{"formula": "TeSeO₄", "sg": "#9", "case": "substitutional aluminum on the tellurium site, in the growth environment that most promotes this defect", "xc": "ML-r2SCAN with HSE06 band edges", "remark": "further charges may be stable", "formation energy with Fermi level in mid gap [eV]": 1.13}
{"formula": "CdZnTe₂", "sg": "#115", "case": "substitutional vanadium on the zinc site, in the growth environment that most promotes this defect", "xc": "ML-r2SCAN+rVV10 with HSE06 band edges", "remark": "further charges may be stable", "formation energy with Fermi level in mid gap [eV]": 1.03}
{"formula": "Sr2Zr7O16", "sg": "R-3", "case": "interstitial Sr, in the growth that favours it most", "xc": "ML-r2SCAN with HSE06 band edges", "remark": "further charges may be stable", "formation energy with Fermi level in mid gap [eV]": 3.20}
{"formula": "AgZn2AlTe4", "sg": "I-42m", "case": "Al on Zn's site, in the growth that favours it most", "xc": "ML-r2SCAN with HSE06 band edges", "remark": "further charges may be stable", "formation energy with Fermi level in mid gap [eV]": 0.49}
{"formula": "CdS", "sg": "F-43m", "case": "interstitial Cu", "xc": "an ML model of the study of a defect (r2SCAN, against HSE06's band edges)", "remark": "further charges may be stable", "defect's formation energy in mid-gap, under the growth that favours it [eV]": 0.61}
{"formula": "Tl2Sr(SeO4)2", "sg": "R-3m", "case": "Se on Sr's site, in the growth that favours it most", "xc": "ML-r2SCAN with HSE06 band edges", "remark": "further charges may be stable", "formation energy with Fermi level in mid gap [eV]": 1.55}
{"formula": "Ba(OH)Br", "sg": "#62", "case": "substitutional potassium on the barium site, in the growth environment that most promotes this defect", "xc": "ML-r2SCAN+rVV10 with HSE06 band edges", "remark": "further charges may be stable", "formation energy with Fermi level in mid gap [eV]": 0.28}
{"formula": "NdTaO₄", "sg": "#4", "case": "neodymium on the tantalum site, in the growth environment that most promotes this defect", "xc": "ML-r2SCAN with HSE06 band edges", "remark": "further charges may be stable", "formation energy with Fermi level in mid gap [eV]": 1.29}
{"formula": "Mg₂ZnCdSe₄", "sg": "#121", "case": "zinc on the cadmium site, in the growth environment that most promotes this defect", "xc": "ML-r2SCAN+rVV10 with HSE06 band edges", "remark": "further charges may be stable", "formation energy with Fermi level in mid gap [eV]": 0.01}
{"formula": "ZnGeO₃", "sg": "#161", "case": "interstitial aluminum atom", "xc": "an ML model of the study of a defect (r2SCAN, against HSE06's band edges, with one trapped carrier's self-interaction removed)", "remark": "further charges may be stable", "defect's formation energy in mid-gap, under the growth that favours it [eV]": 0.46}
{"formula": "Be₄AlC₂N", "sg": "#156", "case": "interstitial hydrogen atom", "xc": "an ML model of the study of a defect (r2SCAN+rVV10, against HSE06's band edges)", "remark": "further charges may be stable", "defect's formation energy in mid-gap, under the growth that favours it [eV]": 2.15}
{"formula": "YF₃", "sg": "#176", "case": "substitutional selenium on the fluorine site, in the growth environment that most promotes this defect", "xc": "ML-r2SCAN with HSE06 band edges", "remark": "further charges may be stable", "formation energy with Fermi level in mid gap [eV]": 2.77}
{"formula": "Mg₂GeO₄", "sg": "#122", "case": "substitutional antimony on the germanium site, in the growth environment that most promotes this defect", "xc": "ML-r2SCAN with HSE06 band edges", "remark": "further charges may be stable", "formation energy with Fermi level in mid gap [eV]": 0.77}
{"formula": "cubic BN", "case": "substitutional zirconium on the boron site", "xc": "an ML model of the study of a defect (r2SCAN, against HSE06's band edges)", "remark": "further charges may be stable", "defect's formation energy in mid-gap, under the growth that favours it [eV]": 6.23}
{"formula": "Mg2Si5O12", "sg": "Pmma", "case": "O vacancy, in the growth that favours it most", "xc": "ML-r2SCAN+rVV10 with HSE06 band edges", "remark": "further charges may be stable", "formation energy with Fermi level in mid gap [eV]": 1.33}
{"formula": "SrZn₂O₃", "sg": "#71", "case": "interstitial hydrogen atom", "xc": "an ML model of the study of a defect (r2SCAN, against HSE06's band edges)", "remark": "further charges may be stable", "defect's formation energy in mid-gap, under the growth that favours it [eV]": 0.66}
{"formula": "Ba₂Zr₇O₁₆", "sg": "#148", "case": "substitutional fluorine on the oxygen site, in the growth environment that most promotes this defect", "xc": "ML-r2SCAN with HSE06 band edges", "remark": "further charges may be stable", "formation energy with Fermi level in mid gap [eV]": -1.33}
{"formula": "CsSmS2", "sg": "P63/mmc", "case": "F on S's site", "xc": "an ML model of the study of a defect (r2SCAN+rVV10, against HSE06's band edges)", "remark": "further charges may be stable", "defect's formation energy in mid-gap, under the growth that favours it [eV]": -0.34}
{"formula": "Na₂LaYS₄", "sg": "#10", "case": "sodium on the yttrium site, in the growth environment that most promotes this defect", "xc": "ML-r2SCAN with HSE06 band edges", "remark": "further charges may be stable", "formation energy with Fermi level in mid gap [eV]": 0.33}
{"formula": "KLiSO4", "sg": "P2", "case": "interstitial O, in the growth that favours it most", "xc": "ML-r2SCAN with HSE06 band edges", "remark": "further charges may be stable", "formation energy with Fermi level in mid gap [eV]": 2.89}
{"formula": "AgCuGa₂O₄", "sg": "#187", "case": "substitutional phosphorus on the gallium site, in the growth environment that most promotes this defect", "xc": "ML-r2SCAN with HSE06 band edges", "remark": "further charges may be stable", "formation energy with Fermi level in mid gap [eV]": 2.04}
{"formula": "Cd₂BeTe₃", "sg": "#136", "case": "cadmium vacancy defect, in the growth environment that most promotes this defect", "xc": "ML-r2SCAN with HSE06 band edges", "remark": "further charges may be stable", "formation energy with Fermi level in mid gap [eV]": 0.38}
{"formula": "CaZrO₃", "sg": "#62", "case": "substitutional niobium on the zirconium site, in the growth environment that most promotes this defect", "xc": "ML-r2SCAN with HSE06 band edges", "remark": "further charges may be stable", "formation energy with Fermi level in mid gap [eV]": -0.61}
{"formula": "Sr₂CoTaO₆", "sg": "#225", "case": "interstitial lithium atom, in the growth environment that most promotes this defect", "xc": "ML-r2SCAN with HSE06 band edges", "remark": "further charges may be stable", "formation energy with Fermi level in mid gap [eV]": 1.20}